Compound  Symmetry  System  Functional  Remark  Transition level ε(0/−) measured from the VBM [eV]
tetragonal AgCoTe2  I-42d  cobalt antisite on the tellurium site  ML-r²SCAN+rVV10 with HSE06 band edges  further charges may be stable  0.52
tetragonal Cu2InAlS4  I-4  vacant copper site  ML-DFT-HSE06  further charges may be stable  0.10
MoTe2  P63/mmc  Ta on Mo's site  ML-r²SCAN+rVV10 with HSE06 band edges  further charges may be stable  0.17
hexagonal CaGa2P2  P63/mmc  palladium replacing phosphorus  ML-r²SCAN+rVV10 with HSE06 band edges  further charges may be stable  0.12
cubic BaTaF7  Pa-3  tungsten replacing tantalum  ML-r²SCAN with HSE06 band edges  further charges may be stable  6.25
ZnP2O6  C2/c  Ni on Zn's site  ML-DFT-HSE06  further charges may be stable  5.58
monoclinic DyP5  P21/m  phosphorus self-interstitial  ML-r²SCAN with HSE06 band edges  further charges may be stable; 4f levels left out  0.70
tetragonal La2Ag2O2TePo  P4mm  vacant polonium site  ML-r²SCAN with HSE06 band edges  further charges may be stable  1.44
tetragonal Li2MgCdP2  I-42d  phosphorus self-interstitial  ML-DFT-HSE06  further charges may be stable  1.23
rhombohedral Cu4SnP10  R3m  carbon replacing phosphorus  ML-r²SCAN with HSE06 band edges  further charges may be stable  0.05
monoclinic Zn3Se2S  Cc  lithium replacing zinc  ML-DD-RSH-CAM  further charges may be stable  0.21
tetragonal BaS3 (barium trisulfide)  P-421m  nitrogen replacing sulfur  ML-r²SCAN+rVV10 with HSE06 band edges  further charges may be stable  1.75
Ga2TeSe2  I41md  Te on Ga's site  ML-DFT-HSE06  further charges may be stable  1.04
rhombohedral NiHfW3O12  R-3  oxygen self-interstitial  ML-DD-RSH-CAM  further charges may be stable  4.56
KTl4PtS4  P21  Tl vacancy  ML-r²SCAN with HSE06 band edges  further charges may be stable  0.17
orthorhombic Cu2HgGeS4  Pmn21  chlorine replacing sulfur  ML-r²SCAN with HSE06 band edges  further charges may be stable  1.13
rhombohedral AlB2P3  R-3  phosphorus self-interstitial  ML-r²SCAN with HSE06 band edges  further charges may be stable  0.72
rhombohedral Ba3ZnPtO6  R-3c  sodium replacing zinc  ML-DFT-HSE06  further charges may be stable  0.54
monoclinic Cu2HfTe2S  C2/m  nitrogen replacing tellurium  ML-DD-RSH-CAM  further charges may be stable  0.00
trigonal Al2O3 (alumina)  P-31m  tungsten replacing aluminum  ML-r²SCAN with HSE06 band edges  further charges may be stable  6.08
monoclinic La2Ag2As3  C2/m  lithium replacing lanthanum  ML-r²SCAN with HSE06 band edges  further charges may be stable  0.00
cubic NaPrTe2  Fd-3m  antimony replacing tellurium  ML-r²SCAN+rVV10 with HSE06 band edges  further charges may be stable; 4f levels left out  0.60
cubic Ga4AsN3  P-43m  molybdenum replacing arsenic  ML-r²SCAN with HSE06 band edges  further charges may be stable  1.45
Ag2GeTe2S  Cmc21  Mn on Te's site  ML-r²SCAN+rVV10 with HSE06 band edges  further charges may be stable  0.31